Surrogate-model predictions

Within ML-r2SCAN+rVV10, TiRu(110) on NiB(010) is found to have a work of separation (WoS) of 4.34 J/m2.
Pnma Co2Si(001) on Fm-3m LaTe(100) was studied in ML-r2SCAN+rVV10, where its work of separation (WoS) equals 2.13 J/m2.
Within ML-r2SCAN+rVV10, LaZn5(10-10) on AlF3(11-20) (remark: this method failed a lab check: work of separation) is found to have a work of separation (WoS) of 1.07 J/m2.
hexagonal Co(10-11) on B(10-11) was studied in ML-r2SCAN+rVV10 (remark: this method failed a lab check: work of separation), where its work of separation (WoS) equals 4.2 J/m2.